Estimates, from a fitted model

# ML-estimated ion-clamped dielectric constant
K5Ga3S7: 3.73
Ni7BiO12: 8.8
Fe2C9N9: 2.71
TlAlS2: 6.0
AsCs2F7: 1.86
CsCuF3: 2.48
Cs3P: 6.6
Ga6O: 14.2
Ba6Ru2ON6: 8.3
Ba2CrFeO5: 4.50
LiBiSe2: 12.6
K2BiAlBr8: 3.35
Ba0.3Sr0.7MnO3: 5.6
Rb0.05Na0.95Cl: 2.32
YScS3: 6.8
EuTaSe4: 10.3
Mn2Gd2O7: 6.4
NaAsCr4O8: 4.34
BaCr2S4: 7.1
Al0.9In0.1N: 4.34
Mg3(FeO3)2: 4.03
Cu0.93Cd2.064Zn0.086In0.93Se4: 7.0
Nb2Tl4Te11: 12.5
Al0.64In0.1196Sn0.0104B0.23N: 4.42